Estimated by a model fitted to DFT

Crystal & Space group & Case & Method & Result \\
\hline
rutile GeO2 & P42/mnm & Al on Ge's site next to Cd on Ge's site & ML-HSE06 & pairing energy ((Al$_\text{Ge}$-Cd$_\text{Ge}$) (q = -2) formed from Al$_\text{Ge}$ (q = -1) + Cd$_\text{Ge}$ (q = -1), positive = bound) -0.12 eV \\
monoclinic hafnium oxide & P2$_1$/c & scandium–cobalt defect pair (Sc$_\text{Hf}$–Co$_\text{i}$) & ML-estimated HSE06 & pairing energy ((Sc$_\text{Hf}$-Co$_\text{i}$) (q = +1) formed from Sc$_\text{Hf}$ (q = -1) + Co$_\text{i}$ (q = +2), positive = bound) 0.8 eV \\
A-type lanthanum oxide & - & niobium–yttrium defect pair (Nb$_\text{La}$–Y$_\text{La}$) & ML-predicted HSE06 & pairing energy ((Nb$_\text{La}$-Y$_\text{La}$) (q = +2) formed from Nb$_\text{La}$ (q = +2) + Y$_\text{La}$ (q = 0), positive = bound) 0.25 eV \\
diamond cubic Si & Fd-3m & interstitial Cu next to interstitial Fe & estimated HSE06 & pairing energy (neutral pair from neutral constituents, positive = bound) 0.42 eV \\
baddeleyite (zirconia) & - & aluminum–indium defect pair (Al$_\text{Zr}$–In$_\text{Zr}$) & ML-HSE06 & pairing energy (Fermi level at the host's own trapped hole's level, positive = bound) 1.22 eV \\
wurtzite gallium nitride & - & calcium–sodium defect pair (Ca$_\text{Ga}$–Na$_\text{i}$) & ML-HSE06 & pairing energy (neutral pair from neutral constituents, positive = bound) 3.32 eV \\
cubic BAs & - & antisite arsenic on the boron sublattice next to copper incorporated on the boron sublattice & estimated HSE06 & pairing energy (Fermi level at the valence band maximum, positive = bound) 0.49 eV \\
bixbyite indium oxide & Ia$\bar{3}$ & tellurium–sodium defect pair (Te$_\text{O}$–Na$_\text{i}$) & surrogate HSE06 & pairing energy (Fermi level at the host's own trapped hole's level, positive = bound) -1.47 eV \\
wurtzite zinc oxide & - & copper–copper defect pair (Cu$_\text{Zn}$–Cu$_\text{Zn}$) & surrogate HSE06 & pairing energy (neutral pair from neutral constituents, positive = bound) 0.19 eV \\
zinc-blende ZnSe & F-43m & Cl on Se's site next to Sn on Zn's site & ML-HSE06 & pairing energy (Fermi level at the valence band maximum, positive = bound) -0.93 eV \\
h-boron nitride & P6$_3$/mmc & fluorine–fluorine defect pair (F$_\text{N}$–F$_\text{N}$) & ML-HSE06 & pairing energy ((F$_\text{N}$-F$_\text{N}$) (q = +1) formed from F$_\text{N}$ (q = 0) + F$_\text{N}$ (q = +1), positive = bound) 1.36 eV \\
cubic Y2O3 & Ia-3 & As on O's site next to Cl on O's site & ML-predicted HSE06 & pairing energy (neutral pair from neutral constituents, positive = bound) 2.95 eV \\
cubic calcium fluoride & - & tungsten–fluorine defect pair (W$_\text{Ca}$–F$_\text{i}$) & surrogate HSE06 & pairing energy ((W$_\text{Ca}$-F$_\text{i}$) (q = -2) formed from W$_\text{Ca}$ (q = -1) + F$_\text{i}$ (q = -1), positive = bound) -0.16 eV \\
IGZO & P2/m & tantalum–hydrogen defect pair (Ta$_\text{In}$–H$_\text{i}$), ordered alloy structure & estimated HSE06 & pairing energy (Fermi level at the conduction band minimum, positive = bound) -0.45 eV \\
β-Ga2O3 & C2/m & I on O's site next to interstitial Cr & ML-HSE06 & pairing energy ((I$_\text{O}$-Cr$_\text{i}$) (q = +5) formed from I$_\text{O}$ (q = +2) + Cr$_\text{i}$ (q = +3), positive = bound) -1.43 eV \\
ordered Hf$_{0.5}$Zr$_{0.5}$O$_2$ & Pc & lanthanum–sodium defect pair (La$_\text{Zr}$–Na$_\text{Hf}$), ordered alloy structure & ML-HSE06 & pairing energy ((La$_\text{Zr}$-Na$_\text{Hf}$) (q = -2) formed from La$_\text{Zr}$ (q = -1) + Na$_\text{Hf}$ (q = -1), positive = bound) 0.36 eV \\
zinc-blende GaAs & F-43m & As on Ga's site next to interstitial Li & ML-predicted HSE06 & pairing energy ((As$_\text{Ga}$-Li$_\text{i}$) (q = +1) formed from As$_\text{Ga}$ (q = 0) + Li$_\text{i}$ (q = +1), positive = bound) 0.32 eV \\
alpha-alumina & - & lithium–yttrium defect pair (Li$_\text{Al}$–Y$_\text{Al}$) & ML-estimated HSE06 & pairing energy (Fermi level at the valence band maximum, positive = bound) 0.43 eV \\
disilicon dinitride oxide & Cmc2$_1$ & nitrogen–niobium defect pair (N$_\text{O}$–Nb$_\text{Si}$) & ML-predicted HSE06 & pairing energy ((N$_\text{O}$-Nb$_\text{Si}$) (q = 0) formed from N$_\text{O}$ (q = -1) + Nb$_\text{Si}$ (q = +1), positive = bound) 1.52 eV \\
cubic gallium phosphide & - & nitrogen–tungsten defect pair (N$_\text{P}$–W$_\text{Ga}$) & ML-estimated HSE06 & pairing energy (Fermi level in the middle of the gap, positive = bound) 0.4 eV \\
magnesium oxide & Fm$\bar{3}$m & barium–lithium defect pair (Ba$_\text{Mg}$–Li$_\text{i}$) & estimated HSE06 & pairing energy (neutral pair from neutral constituents, positive = bound) 0.07 eV \\
tetragonal strontium titanate & I4/mcm & carbon–germanium defect pair (C$_\text{O}$–Ge$_\text{Sr}$) & estimated HSE06 & pairing energy ((C$_\text{O}$-Ge$_\text{Sr}$) (q = 0) formed from C$_\text{O}$ (q = 0) + Ge$_\text{Sr}$ (q = 0), positive = bound) 1.64 eV \\
carbon & Fd$\bar{3}$m & copper–copper defect pair (Cu$_\text{i}$–Cu$_\text{i}$) & estimated HSE06 & pairing energy ((Cu$_\text{i}$-Cu$_\text{i}$) (q = -1) formed from Cu$_\text{i}$ (q = -1) + Cu$_\text{i}$ (q = 0), positive = bound) 1.54 eV \\
rhombohedral lanthanum aluminate & R$\bar{3}$c & magnesium–zinc defect pair (Mg$_\text{La}$–Zn$_\text{Al}$) & ML-predicted HSE06 & pairing energy ((Mg$_\text{La}$-Zn$_\text{Al}$) (q = +1) formed from Mg$_\text{La}$ (q = 0) + Zn$_\text{Al}$ (q = +1), positive = bound) 0.62 eV \\
alpha-quartz silica & P3$_2$21 & complex formed by calcium incorporated on the silicon sublattice and the vanadium interstitial & ML-predicted HSE06 & pairing energy ((Ca$_\text{Si}$-vanadium$_\text{i}$) (q = -1) formed from Ca$_\text{Si}$ (q = -2) + vanadium$_\text{i}$ (q = +1), positive = bound) 3.01 eV \\
cubic zinc telluride & - & sodium–hydrogen defect pair (Na$_\text{Zn}$–H$_\text{i}$) & estimated HSE06 & pairing energy ((Na$_\text{Zn}$-H$_\text{i}$) (q = 0) formed from Na$_\text{Zn}$ (q = -1) + H$_\text{i}$ (q = +1), positive = bound) 0.73 eV \\
alpha-tin monoxide & P4/nmm & fluorine–hafnium defect pair (F$_\text{O}$–Hf$_\text{Sn}$) & ML-estimated HSE06 & pairing energy ((F$_\text{O}$-Hf$_\text{Sn}$) (q = +1) formed from F$_\text{O}$ (q = +1) + Hf$_\text{Sn}$ (q = 0), positive = bound) 0 eV \\
β-silicon nitride & P6$_3$/m & phosphorus–strontium defect pair (P$_\text{Si}$–Sr$_\text{Si}$) & surrogate HSE06 & pairing energy (Fermi level at the conduction band minimum, positive = bound) -1.59 eV \\
zincblende cadmium telluride & F$\bar{4}$3m & bromine–cadmium defect pair (Br$_\text{Te}$–Cd$_\text{Te}$) & ML-predicted HSE06 & pairing energy (Fermi level at the valence band maximum, positive = bound) -0.32 eV \\
4H-silicon carbide & - & arsenic–palladium defect pair (As$_\text{C}$–Pd$_\text{C}$) & ML-predicted HSE06 & pairing energy ((As$_\text{C}$-Pd$_\text{C}$) (q = 0) formed from As$_\text{C}$ (q = +1) + Pd$_\text{C}$ (q = -1), positive = bound) 0.4 eV \\
2H-aluminum nitride & - & beryllium–phosphorus defect pair (Be$_\text{Al}$–P$_\text{Al}$) & surrogate HSE06 & pairing energy (neutral pair from neutral constituents, positive = bound) 3.32 eV \\
CuAu-I ordered In$_{0.5}$Ga$_{0.5}$As & P$\bar{4}$m2 & magnesium–zinc defect pair (Mg$_\text{In}$–Zn$_\text{Ga}$), ordered alloy structure & ML-HSE06 & pairing energy (Fermi level in the middle of the gap, positive = bound) -0.32 eV \\